README: all listed values are machine-learned estimates of what the stated method would give and should not be cited as calculations or measurements. Some random noise has been added.

The value we adopt for the estimated DFT-HSE06 pair binding energy for neutral pair from neutral constituents (isolated defects minus complex) of a defect pair of phosphorus incorporated on the tellurium sublattice and hydrogen incorporated on the tellurium sublattice (P<sub>Te</sub>–H<sub>Te</sub>) in zinc-blende cadmium telluride is 1.0 eV.
Within estimated DFT-HSE06, the E_b for neutral pair from neutral constituents (> 0 is attractive) for the (Ag_i + B_i) complex in zinc-blende SiGe (compositionally ordered alloy) comes to 0.9 eV.
The relaxed interfacial work of separation that estimated r2SCAN+rVV10 assigns to Mo(110) on TaN(001) (rock salt structure) with magnesium at a coverage of 0.14 ML trapped beneath the film (remark: this method has passed no lab check, and failed one on pairs that react) is 2.8 J m⁻².
Q: What is the estimated DFT-HSE06 pairing energy for neutral pair from neutral constituents (energy cost of separating the pair) for the As_O–V_Sc complex in cubic scandium oxide? A: 5.07 eV.
What does estimated DFT-HSE06 give for the E_bind (energy released on pairing) for neutral defects of Sb on Sn's site next to interstitial Zn in rutile SnO2 (P42/mnm)? 0.0 eV.
The short answer is that the estimated r2SCAN+rVV10 interfacial work of separation (both surfaces relaxed, impurity retained by the one that binds it more strongly) for the Sb(0001)-on-SrF2(111) (fluorite structure) interface carrying a sheet density of 1.2e15 sulfur atoms per cm² (remark: this method failed a lab check: a work of adhesion's change between two substrates) is about 0.1 J m⁻².
Property: work of separation (relaxed separated slabs minus the joined interface, per unit area, with the impurity on its preferred side); system: the Nb(110)/Ti-terminated Ti5Si3(0001) (Mn5Si3 structure) junction incorporating 3.5 atoms/nm² of manganese (remark: this method has passed no lab check, and failed one on pairs that react); estimated r2SCAN+rVV10 value: about 3.7 J m⁻².
For Al on Hf's site next to P on O's site in monoclinic HfO2 (P21/c), the complex binding energy for neutral pair from neutral constituents (energy cost of separating the pair) at the estimated DFT-HSE06 level of theory is 3.25 eV.
If estimated DFT-HSE06 is used for an extra silver atom between lattice sites trapped by the vacancy-centred Se2V cluster in Si, the resulting sequential binding energy (energy with which the preformed neutral cluster holds one further neutral interstitial) is 3.11 eV.
Using estimated DFT-r2SCAN, we find that the relaxed separation work (lower of the values for leaving the impurity on the film or on the substrate) for the interface between TiAl(101) and HfO2(001) (tetragonal zirconia structure) containing manganese at 1/3 monolayer coverage (remark: not checked against measurements) is about 1.5 J m⁻².
System: an interstitial boron atom at the boundary between Si(110) and a film of AuSn (relaxed from COD 1510301) (remark: an idealized interface); functional: estimated DFT-r2SCAN; interface segregation energy (referenced to the dopant inside the semiconductor, negative if the best interface site attracts it): -2.1 eV.
Our estimated DFT-r2SCAN estimate of the segregation energy (energy change on moving the dopant from inside the semiconductor to its most stable interface site) for the titanium interstitial at an interface site in the Sc2Pt (relaxed from COD 2106085)/Si(110) stack (remark: an idealized interface) is -1.3 eV.
For a system consisting of the vacancy–silver complex (V_O–Ag_Ge) in tetragonal germanium dioxide, the estimated DFT-HSE06 binding energy of the complex (energy cost of separating the pair) for neutral pair from neutral constituents is about 4.5 eV.
With estimated DFT-r2SCAN, the interface segregation energy (referenced to the dopant inside the semiconductor, negative if the best interface site attracts it) for the Ta2AlC (MAX phase)/Si(111) interface with the copper interstitial (remark: an idealized interface) is about -1.9 eV.
Turning to interstitial vanadium neighboring interstitial boron in cuprite copper(I) oxide, the estimated DFT-HSE06 E_bind for neutral pair from neutral constituents (> 0 is attractive) amounts to 1.8 eV.
For one copper atom in an interstitial position at the boundary between SiGe(110) and a film of Pt (remark: an idealized interface), the segregation energy (dopant energy at the best interface site minus that inside the semiconductor) at the estimated DFT-r2SCAN level of theory is -1.63 eV.
For the film-substrate work of separation (including relaxation, with the impurity remaining on the surface where it is more stable) for a film of In(101) on Ni2Si(210) (Co2Si structure) with aluminum impurities at 1.0e15 cm⁻² at the interface (remark: this method has passed no lab check, and failed one on pairs that react), the estimated r2SCAN+rVV10 value is 1.57 J m⁻².
We consider an interstitial vanadium atom at the plane of contact between Be and SiGe(100) (remark: an idealized interface), for which the estimated DFT-r2SCAN dopant segregation energy is -1.9 eV.
